Machine-learning estimates, not calculations

- TiAl3(101) [I4/mmm] with a Pb(111) [Fm-3m] overlayer: ML-r2SCAN+rVV10 work of separation per unit area 1.85 J/m2
- BaS(100) [Fm-3m] with a Ta2N(0001) [P-31m] overlayer: ML-r2SCAN+rVV10 (remark: this method failed a lab check: work of separation) work of separation per unit area 1.61 J/m2
- IrO2(101) [P42/mnm] with a MoGe2(101) [Pnma] overlayer: ML-r2SCAN+rVV10 work of separation per unit area 2.65 J/m2
- BN(0001) [P63/mmc] with a FePd(101) [P4/mmm] overlayer: ML-r2SCAN+rVV10 (remark: this method failed a lab check: work of separation) work of separation per unit area 0.4 J/m2
- CaHBr(001) [P4/nmm] with a FeNi3(100) [Pm-3m] overlayer: ML-r2SCAN+rVV10 (remark: this method failed a lab check: work of separation) work of separation per unit area 0.34 J/m2
- GaN(10-10) [P63mc] with a V2O5(001) [P21/m] overlayer: ML-r2SCAN+rVV10 work of separation per unit area 0.53 J/m2
- SiO2(10-10) [P3221] with a Pd2B(010) [Pnnm] overlayer: ML-r2SCAN+rVV10 (remark: this method failed a lab check: work of separation) work of separation per unit area 2.13 J/m2
- NiPS3(001) [C2/m] with a ZnO(11-20) [P63mc] overlayer: ML-r2SCAN+rVV10 work of separation per unit area 0.39 J/m2
- PtP2(100) [Pa-3] with an InGaAs2(001) [P-4m2] [zincblende (100)] overlayer: ML-r2SCAN+rVV10 work of separation per unit area 1.43 J/m2
- MgPd(100) [Pm-3m] with a Cu2SnTe3(010) [Imm2] overlayer: ML-r2SCAN+rVV10 work of separation per unit area 1.71 J/m2
- FeAl6(100) [Cmcm] with a Cr3Si(110) [Pm-3n] overlayer: ML-r2SCAN+rVV10 work of separation per unit area 4.63 J/m2
- Mo3Te4(10-11) [R-3] with a Ti3InN(111) [Pm-3m] overlayer: ML-r2SCAN+rVV10 work of separation per unit area 1.92 J/m2
- AgIn5Se8(001) [P-42m] with a MgS(100) [Fm-3m] overlayer: ML-r2SCAN+rVV10 work of separation per unit area 0.28 J/m2
- CuAu(110) [P4/mmm] with a PrH2(110) [Fm-3m] overlayer: ML-r2SCAN+rVV10 work of separation per unit area 1.88 J/m2
- RuSe2(100) [Pa-3] with a HoS(100) [Fm-3m] overlayer: ML-r2SCAN+rVV10 (remark: this method failed a lab check: work of separation) work of separation per unit area 1.46 J/m2
- Ba2ZnAs2(010) [Ibam] with a NbP(001) [I41md] overlayer: ML-r2SCAN+rVV10 (remark: this method failed a lab check: work of separation) work of separation per unit area 1.64 J/m2